Estimates, from a fitted model

# ML-estimated band-gap energy [eV]; ML-estimated volume per atom [Å^3]; ML-estimated thermal conductivity [W/m·K]
RbIn0.92Sc0.08Te2: 1.7 37.4 0.55
Al2 Cs2 Se5: 2.6 33.1 0.73
Ga1 Ge3 Na1 O8: 4.9 12.67 2.90
LiTbO2: 5.6 13.09 3.78
Al1 H6 K1 Na2: 4.1 12.32 2.93
Na0.99Rb0.01S2: 2.4 22.9 1.37
As1 Be1 Gd1 Se1: 1.5 20.7 3.95
Ba3 Co1 O9 P2: 3.6 14.29 2.24
Na6CuGe0.2Si1.8O8: 3.0 12.96 2.45
K2NiS2: 1.7 26.0 2.04
BaAl2SiS6: 4.1 22.7 1.08
Ag2 Ge1 Hg1 S4: 1.8 22.7 0.51
NaV1.98Sn0.02O5: 0.9 12.27 2.97
KBa0.03Eu0.97PSe4: 2.0 29.5 0.94
Bi4 Na1 O12 W3: 2.7 14.88 1.27
YFe2ClO4: 1.7 13.72 5.6
Y0.99Eu0.01PO4: 8.6 11.95 9.8
Li3.6Ga1.4TeO6: 4.4 11.49 1.90
Ga4 O21 Sr6 Tl6: 2.3 14.40 2.06
K2SnTeO6: 3.3 13.00 6.7
CdBiH2Se2Cl3: 2.3 22.3 0.66
CeErSe3: 1.1 25.9 0.94
GeS0.92O0.08: 1.7 21.0 1.48
Cu3NbS3.95Se0.05: 2.6 20.4 3.86
monoclinic Br6 K2 Rb1 Sb1 (C2/c, No. 15): 2.6 36.7 0.388
Cu2Zn0.5Cd0.5SnS4: 1.4 20.6 2.80
Hg1 P2: 1.3 22.2 2.01
rhombohedral Sb1 Te3 Tl3 (R3m, No. 160): 0.71 33.4 0.351
Rb1 Se2 Y1: 3.2 30.2 2.42
Bi4 K1 Nb3 O12: 3.0 14.30 1.21
Cl9 Cs3 P2: 3.3 30.8 0.51
Cu3NbS3.93Se0.07 (P-43m): 2.5 20.3 3.85